Estimates for ideal, clean interfaces

film of La(001) on TiC(110) by ML-predicted r2SCAN+rVV10 (remark: this method has passed no lab check, and failed one on pairs that react) => interface separation energy 3.29 J/m^2
tetragonal NbPd3(112)/trigonal Sc2C(0001) by ML-predicted r2SCAN+rVV10 => work of separation per unit area 3.52 J/m^2
trigonal Co2AlSi2(11-20)/cubic PtSn2(110) by ML-predicted r2SCAN+rVV10 => work of separation per unit area 2.18 J/m^2
tetragonal TiAl(101)/TaN(10-10) [P-62m] by ML-predicted r2SCAN+rVV10 => work of separation per unit area 4.04 J/m^2
fcc Co(100)/tetragonal Nb5Se4(110) by ML-predicted r2SCAN+rVV10 => work of separation per unit area 2.19 J/m^2
cubic HfW2(110)/B27-TiB(101) by ML-predicted r2SCAN+rVV10 => work of separation per unit area 5.09 J/m^2
monoclinic Co2Al9(101)/tetragonal Zr3Te(101) by ML-predicted r2SCAN+rVV10 => work of separation per unit area 2.69 J/m^2
film of Ni(111) on Cu2O(111) by ML-predicted r2SCAN+rVV10 (remark: this method failed a lab check: a work of adhesion's change between two substrates) => interface separation energy 2.39 J/m^2
pyrochlore Bi2Ru2O7(110)/cubic CoGa(110) by ML-predicted r2SCAN+rVV10 => work of separation per unit area 1.96 J/m^2
hexagonal YB2(11-20)/monoclinic Bi2In4S9(001) by ML-predicted r2SCAN+rVV10 (remark: this method failed a lab check: work of separation) => work of separation per unit area 2.48 J/m^2
tetragonal Si3Ge(112) [diamond structure (110)]/perovskite GdScO3(001) by ML-predicted r2SCAN+rVV10 => work of separation per unit area 2.03 J/m^2
Pnma PtSi(101) on Fm-3m Al(111) by ML-predicted r2SCAN+rVV10 => work of separation per unit area 2.57 J/m^2
R-3m PdCoO2(01-12) on P63/mmc Ho(0001) by ML-predicted r2SCAN+rVV10 => work of separation per unit area 4.28 J/m^2
P21/m Bi2In4S9(001) on Fm-3m SrF2(110) by ML-predicted r2SCAN+rVV10 => work of separation per unit area 0.75 J/m^2
P63/mmc Zr(10-11) on R3m KBrO3(11-20) by ML-predicted r2SCAN+rVV10 (remark: this method failed a lab check: work of separation) => work of separation per unit area 8.57 J/m^2
β-TeO3(01-12)/tetragonal LiOH(001) by ML-predicted r2SCAN+rVV10 => work of separation per unit area 0.52 J/m^2
P63/mcm Ti5Si3(10-10) on I4/mcm CsN3(112) by ML-predicted r2SCAN+rVV10 (remark: this method failed a lab check: work of separation) => work of separation per unit area 1.3 J/m^2
tetragonal Pd4Se(100)/orthorhombic Ag2O3(010) by ML-predicted r2SCAN+rVV10 (remark: this method failed a lab check: work of separation) => work of separation per unit area 3.22 J/m^2
P6/mmm CoSn(10-10) on P-3m1 MgAl2C2(10-11) by ML-predicted r2SCAN+rVV10 (remark: this method failed a lab check: work of separation) => work of separation per unit area 2 J/m^2
trigonal HfS2(0001)/orthorhombic AlInN2(010) [wurtzite (10-10)] by ML-predicted r2SCAN+rVV10 => work of separation per unit area 0.53 J/m^2
cubic Nb3Pt(110)/orthorhombic YAlO3(001) by ML-predicted r2SCAN+rVV10 (remark: this method failed a lab check: work of separation) => work of separation per unit area 2.25 J/m^2
spinel Co3O4(111)/orthorhombic Si2N2O(100) by ML-predicted r2SCAN+rVV10 => work of separation per unit area 1.96 J/m^2
rutile IrO2(100)/C15 YPt2(110) by ML-predicted r2SCAN+rVV10 => work of separation per unit area 3.84 J/m^2
Pm-3m SrMg(100) on Fm-3m K2Pt(110) by ML-predicted r2SCAN+rVV10 (remark: this method failed a lab check: work of separation) => work of separation per unit area 1.32 J/m^2